These calculated values have been blurred a little, so none is exact

cubic diamond (C), native C interstitial
functional: approximate HSE06
transition level above valence band (+1/0): 1.01 eV